This document contains no calculations or measurements, only machine-learned estimates of what each named method would give. Some random noise has been added.

In the case of an interstitial Ta atom at the interface of Mo on SiGe(001) (remark: an idealized interface), the minimum segregation energy (interface minus semiconductor interior, at the most favourable site) from estimated r2SCAN is about -2.9 eV.
What does estimated r2SCAN give for the minimum segregation energy (interface minus semiconductor interior, at the most favourable site) of the Y (hcp)/Ge(111) interface with one Cr atom in an interstitial position (remark: an idealized interface)? -3.19 eV.
The value we adopt for the estimated r2SCAN segregation energy (best interface site versus semiconductor bulk, negative values favour pile-up) of the Zr interstitial at the interface between Fe3Si and SiGe(110) (remark: an idealized interface) is about -2.94 eV.
The predicted segregation energy (negative when the best interface site is more stable than a site inside the semiconductor) for Te on the Si sublattice at the interface between WB and Si(001) (remark: an idealized interface), using estimated r2SCAN, is -1.1 eV.
The estimated r2SCAN number for the solute segregation energy (energy with the dopant at its preferred interface site less that with it in the semiconductor) of the Sb_Ge substitutional defect at the interface between ZrSi (FeB type) and Ge(001) (remark: an idealized interface) is -1.4 eV.
When the Ti3Sb/Si(001) interface with Mg occupying one Si site (remark: an idealized interface) is treated with estimated r2SCAN, the bulk-to-interface segregation energy is -3.0 eV.
Estimated r2SCAN best-site segregation energy for one Te atom in place of a host Si atom at the buried interface of Ni3Si-covered SiGe(001) (remark: an idealized interface): -1.73 eV.
